| Crystal | Symmetry | Theory | Estimated bandgap energy [eV] |
|---|---|---|---|
| TlSbSeS | No. 174 | ML-HSE | 0.93 |